Surrogate-model predictions

| Crystal | Symmetry | System | Functional | Remark | Result |
|---|---|---|---|---|---|
| quartz (SiO2) | P3221 | F_O-Se_O complex | ML-HSE06 | shallow levels aren't counted | +1/-1 level, VBM-referenced 5.01 eV |
| Hf0.5Zr0.5O2 in hafnia's polar orthorhombic form, with Hf and Zr in alternate (001) planes | - | Y on the Zr site beside Ca at a Hf site | ML-estimated HSE06 | shallow levels aren't counted | E_C − ε(+1/0) 4.97 eV |